## amorphous (La₂O₃)₀.₇₅(In₂O₃)₀.₁(Ga₂O₃)₀.₀₈(Nb₂O₅)₀.₀₇
ML-r2SCAN+rVV10 results
remark: a learned potential made the glass
ρ: 6.13 g cm⁻³

## MnGeS₃ in No. 5, neutral Ge vacancy defect (Vac_Ge), Ge-rich growth conditions
ML-r2SCAN+rVV10 results
E_f: 2.24 eV

## (103)-oriented Ni₈PtGe₂ surface in No. 71
ML-r2SCAN results
surface formation energy: 1.85 J m-2

## R-3m LaCuO2(01-12) on Fm-3m Li2Te(110), fit 3
ML-r2SCAN+rVV10 with HSE06 band edges results
VBO (LaCuO₂ relative to Li₂Te): -1.07 eV